Machine-learning estimates, not calculations

formula; space group; case; functional; remark; result
monoclinic HfO₂; -; Te–Cu defect pair (Te(O)–Cuᵢ); estimated hybrid DFT (HSE06); shallow levels aren't counted; charge-state transition level (+6/+4) under the CBM 4.81 eV
MgO; -; F–Mn defect pair (F(O)–Mnᵢ); ML-hybrid DFT (HSE06); shallow levels aren't counted; charge-state transition level (+2/+1) under the CBM 2.53 eV
GaN; -; Hf–W defect pair (HfGa–WGa); ML-estimated hybrid DFT (HSE06); shallow levels aren't counted; donor ionization energy (+1/0) 0.13 eV
quartz (SiO₂); No. 154; B–Nb defect pair (BSi–NbSi); ML-estimated hybrid DFT (HSE06); shallow levels aren't counted; charge-state transition level (0/−1) under the CBM 2.17 eV